According to an ML model of a learned potential, Ge$_{0.7}$Sb$_{0.23}$As$_{0.07}$ glass has a volumetric mass density of 5.19 g cm⁻³. At the ML model of a learned potential level, Sb$_{0.49}$Te$_{0.28}$Se$_{0.17}$As$_{0.06}$ glass shows a volumetric mass density of 5.83 g cm⁻³. According to an ML model of a learned potential, Al$_{0.76}$Si$_{0.24}$O$_{1.62}$ glass has a volumetric mass density of 2.76 g cm⁻³. At the ML model of a learned potential level, silicon yttrium oxynitride glass (Si$_{0.82}$Y$_{0.18}$O$_{1.437}$N$_{0.315}$) shows a volumetric mass density of 2.93 g cm⁻³. At the ML model of a learned potential level, silicon aluminum lanthanum oxynitride glass (Si$_{0.45}$Al$_{0.37}$La$_{0.18}$O$_{0.973}$N$_{0.501}$) shows a volumetric mass density of 3.66 g cm⁻³. At the ML model of a learned potential level, amorphous Ge15As28Si21Se36 shows a volumetric mass density of 3.93 g cm⁻³. According to an ML model of a learned potential, Si$_{0.61}$Ti$_{0.39}$O$_{x}$ glass has a volumetric mass density of 2.71 g cm⁻³. According to an ML model of a learned potential, silicon magnesium oxynitride glass (Si$_{0.57}$Mg$_{0.43}$O$_{0.801}$N$_{0.512}$) has a volumetric mass density of 2.79 g cm⁻³. At the ML model of a learned potential level, amorphous As11Ge30Si12Se39Te8 shows a volumetric mass density of 4.31 g cm⁻³. At the ML model of a learned potential level, S$_{0.62}$Sb$_{0.2}$Ge$_{0.18}$ glass shows a volumetric mass density of 3.30 g cm⁻³. At the ML model of a learned potential level, Se$_{0.67}$As$_{0.18}$Sb$_{0.11}$Te$_{0.04}$ glass shows a volumetric mass density of 4.60 g cm⁻³. At the ML model of a learned potential level, S$_{0.78}$Ga$_{0.22}$ glass shows a volumetric mass density of 2.55 g cm⁻³. According to an ML model of a learned potential, Se$_{0.38}$As$_{0.25}$S$_{0.19}$Ge$_{0.18}$ glass has a volumetric mass density of 3.76 g cm⁻³. At the ML model of a learned potential level, Si$_{0.48}$Al$_{0.31}$Sr$_{0.21}$O$_{1.64}$ glass shows a volumetric mass density of 2.91 g cm⁻³. According to an ML model of a learned potential, amorphous As14Sb13Si7Se49Te17 has a volumetric mass density of 4.59 g cm⁻³. At the ML model of a learned potential level, Ge$_{0.54}$Te$_{0.36}$Ga$_{0.1}$ glass shows a volumetric mass density of 5.15 g cm⁻³.